Read every value below as a machine-learned estimate of what the stated method would give, not as a calculation or measurement. Some random noise has been added.

Note that the ML-estimated r²SCAN bulk-to-interface transfer energy (dopant energy at the best interface site minus that in the semiconductor) for an extra Ti atom between lattice sites at the interface of Si(100) with an overlayer of a-Sn0.6Zn0.4O1.6 (remark: an idealized interface; a learned potential made the glass) is about -2.0 eV.
Result for the Nb2Se3 (relaxed from COD 2107255)/Si(110) interface with Zn substituting for Si (remark: an idealized interface), ML-estimated r²SCAN level, segregation energy (minimum dopant energy over interface sites minus its energy within the semiconductor): about -1.6 eV.
Density functional theory with ML-estimated HSE06 puts the association energy (positive means attraction) for neutral pair from neutral constituents for a defect pair of a Co interstitial defect and C on the O site in orthorhombic Si2N2O (Cmc2_1) at 5.08 eV.
Within the ML-estimated r²SCAN approximation, the interfacial dopant segregation energy for the Pd interstitial at the interface of Si(100) with an overlayer of VGe2 (remark: an idealized interface) takes the value -1.81 eV.
For vanadium on Zn's site next to interstitial Pt in wurtzite ZnO (P63mc), the binding energy of the complex (positive = bound) for neutral pair from neutral constituents at the ML-estimated HSE06 level of theory is about 1.4 eV.
The table lists the ML-estimated HSE06 incremental interstitial binding energy for a single Au interstitial held at a complex of one vacancy and one Se on adjoining lattice sites in Ge (remark: all defects neutral) as 4.0 eV.
Using ML-estimated HSE06, we find that the pairing energy (energy cost of separating the pair) for neutral defects for the complex formed by Ge-site N and Ge-site Al in zinc blende Si₀.₅Ge₀.₅ (long-range-ordered alloy) is 1.39 eV.
The short answer is that the ML-estimated HSE06 binding energy of the complex (neutral pair from neutral constituents, > 0 is attractive) for the Zn–Ag complex (Znᵢ–Agᵢ) in β-Si₃N₄ (P6₃/m) is 0.79 eV.
ML-estimated r²SCAN predicts the impurity-modified work of separation for the Sn(100)/SrO(110) (rock salt type) junction incorporating O at a coverage of 2/3 ML (remark: not checked against measurements) to be about 1.49 J/m².
Method: ML-estimated r2SCAN+rVV10; property: relaxed work of separation; structure: the Os(0001)/MoN(10-10) (δ-MoN type) stack with 8.5 atoms/nm² of Zr between the layers (remark: this method has passed no lab check, and failed one on pairs that react); value: 4.0 J/m².
When a vacancy whose nearest neighbours include two S and one Sb in diamond-cubic Ge (Fd-3m) (remark: all defects neutral) is treated with ML-estimated HSE06, the total vacancy-dopant binding energy is 6.2 eV.
Entry for the V(110)/LaAlO3(11-20) (rhombohedral perovskite type) stack with F at 3.7 atoms per nm² between the layers (remark: not checked against measurements): ML-estimated r²SCAN relaxed separation work = 1.94 J/m².
The short answer is that the ML-estimated HSE06 vacancy-dopant cluster binding energy (amount by which the neutral cluster lies below all its isolated neutral parts) for a cluster of two Be substituted next to a vacancy in Ge is 1.1 eV.
Evaluating the capture energy (drop in energy on adding one neutral interstitial to the neutral cluster) for Hf at an interstitial site added to a vacancy with four S on neighbouring lattice sites in Si with ML-estimated HSE06 gives 2.0 eV.
